Neural-network predictions

Formula; Symmetry; System; Method; Remark; Result
monoclinic BaMg₃TiN₄; Cm; substitutional lanthanum on the barium site, in the growth that favours it most; ML-r2SCAN with HSE06 band edges; further charges may be stable; defect formation energy E^f for a mid-gap Fermi level -0.24 eV
K6Na3GaSb4; P63/mmc; Sn on Ga's site, in the growth that favours it most; ML-r2SCAN+rVV10 with HSE06 band edges; further charges may be stable; defect formation energy E^f for a mid-gap Fermi level 0.33 eV
cubic CdS₂; Pa3̄; substitutional fluorine on the sulfur site, in the growth that favours it most; ML-r2SCAN with HSE06 band edges; further charges may be stable; defect formation energy E^f for a mid-gap Fermi level 0.42 eV
orthorhombic NaCoTaO₄; Pbcn; substitutional iron on the cobalt site, in the growth that favours it most; ML-r2SCAN with HSE06 band edges; further charges may be stable; defect formation energy E^f for a mid-gap Fermi level 0.81 eV
trigonal BiAuS₂; P3m1; oxygen at an interstitial site; an ML model of the study of a defect (r2SCAN+rVV10, against HSE06's band edges); further charges may be stable; ΔH_f of the defect at E_F = E_VBM + E_g/2 in its most favorable growth limit 1.16 eV
monoclinic Cd₂V₂O₇; C2/c; oxygen self-interstitial, in the growth that favours it most; ML-r2SCAN with HSE06 band edges; further charges may be stable; defect formation energy E^f for a mid-gap Fermi level 2.16 eV
tetragonal Sr₂CaSi₃As₆; I4̄2d; nitrogen at an interstitial site; an ML model of the study of a defect (r2SCAN, against HSE06's band edges); further charges may be stable; ΔH_f of the defect at E_F = E_VBM + E_g/2 in its most favorable growth limit 2.37 eV
MgSc₂S₄ thiospinel; -; substitutional yttrium on the scandium site, in the growth that favours it most; ML-r2SCAN with HSE06 band edges; further charges may be stable; defect formation energy E^f for a mid-gap Fermi level 0.18 eV
orthorhombic SrH₂; Pnma; cesium at an interstitial site, in the growth that favours it most; ML-r2SCAN with HSE06 band edges; further charges may be stable; defect formation energy E^f for a mid-gap Fermi level 3.59 eV
monoclinic LaFeO₃; C2; antisite iron on the lanthanum sublattice, in the growth that favours it most; ML-r2SCAN with HSE06 band edges; further charges may be stable; defect formation energy E^f for a mid-gap Fermi level 1.82 eV
monoclinic Pa₆In₅Fe₃As₃S₂₁; C2; substitutional copper on the iron site, in the growth that favours it most; ML-r2SCAN+rVV10 with HSE06 band edges; further charges may be stable; defect formation energy E^f for a mid-gap Fermi level 0.26 eV
BaNbSbO6; P-31c; La on Ba's site, in the growth that favours it most; ML-r2SCAN with HSE06 band edges; further charges may be stable; defect formation energy E^f for a mid-gap Fermi level -0.75 eV
tetragonal AgCuHgGeTe₄; I4̄; hydrogen at an interstitial site; an ML model of the study of a defect (r2SCAN, against HSE06's band edges); further charges may be stable; ΔH_f of the defect at E_F = E_VBM + E_g/2 in its most favorable growth limit 1.46 eV
AgCd2GaSe4; I-42m; P on Se's site, in the growth that favours it most; ML-r2SCAN+rVV10 with HSE06 band edges; further charges may be stable; defect formation energy E^f for a mid-gap Fermi level 1.25 eV
orthorhombic SrLaGaS₄; Pca2₁; hydrogen at an interstitial site, in the growth that favours it most; ML-r2SCAN with HSE06 band edges; further charges may be stable; defect formation energy E^f for a mid-gap Fermi level 1.26 eV
cubic Li₂NaAcBr₆; Fm3̄m; antisite lithium on the sodium sublattice, in the growth that favours it most; ML-r2SCAN+rVV10 with HSE06 band edges; further charges may be stable; defect formation energy E^f for a mid-gap Fermi level 0.17 eV
Ba3Ta4O12F2; R-3m; Ba on Ta's site, in the growth that favours it most; ML-r2SCAN with HSE06 band edges; further charges may be stable; defect formation energy E^f for a mid-gap Fermi level 4.27 eV
SiC; P3m1; interstitial H, in the growth that favours it most; ML-r2SCAN with HSE06 band edges; further charges may be stable; defect formation energy E^f for a mid-gap Fermi level 2.79 eV
rhombohedral MgZnCd₂Te₄; R3; antisite cadmium on the magnesium sublattice, in the growth that favours it most; ML-r2SCAN+rVV10 with HSE06 band edges; further charges may be stable; defect formation energy E^f for a mid-gap Fermi level -0.03 eV
monoclinic K₂CeBiSe₄; P2/m; vacancy on the selenium sublattice, in the growth that favours it most; ML-r2SCAN+rVV10 with HSE06 band edges; further charges may be stable; defect formation energy E^f for a mid-gap Fermi level 1.55 eV
AgCuAl2O4; P-6m2; Ho on Ag's site, in the growth that favours it most; ML-r2SCAN with HSE06 band edges; further charges may be stable; defect formation energy E^f for a mid-gap Fermi level 6.55 eV
monoclinic PbNb₂O₆; C2/c; niobium self-interstitial, in the growth that favours it most; ML-r2SCAN with HSE06 band edges; further charges may be stable; defect formation energy E^f for a mid-gap Fermi level 0.75 eV
BeP2N4; R-3; C on P's site; an ML model of the study of a defect (r2SCAN+rVV10, against HSE06's band edges, with one trapped carrier's self-interaction removed); further charges may be stable; ΔH_f of the defect at E_F = E_VBM + E_g/2 in its most favorable growth limit 2.65 eV
tetragonal NaInSiS₄; I4̄; hydrogen at an interstitial site, in the growth that favours it most; ML-r2SCAN with HSE06 band edges; further charges may be stable; defect formation energy E^f for a mid-gap Fermi level 1.28 eV